Estimates, from a fitted model

# ML-estimated elastic constant C12 [gigapascals]
Fe1.32Si2.68 88
As0.4Sb0.6 30.4
TiIn3 68
TiC0.95Si0.05 [Fm-3m] 113
CrCoF5 28.4
Ti0.42V0.58 110
Al2Si 57
YCo3Cu0.9Rh0.1B 118
Na16Ta2N8O 29.2
RbCaCl3 11.2
Rh0.02Ni2.98In2S2 61
Cr0.83Pt5.17P 211
CsTbFe2O5 109
ErBe3 43.8
Zr3SnF14 38.9
nickel(II) hydride 104
Pd2Sb 125
Li2DyF5 46.0
SNi3 128
TiGa2Mo5 127
Fe0.28Ni0.72 148
ODy2 [P63/mmc] 52
KTe3AsCl18 6.5
CoCd 82
Mg0.99Mn0.01O2H2 42.6
Fe1.3Pt2.7 146
SSb2 25.1
HfSb 75
EuO2 90
Mg0.93Mn0.07O2H2 44.8